1. CsSmHgTe3 in Cmcm: ML-r2SCAN+rVV10 (remark: without LO-TO splitting) maximum zone-center phonon frequency (no LO-TO splitting) 152 1/cm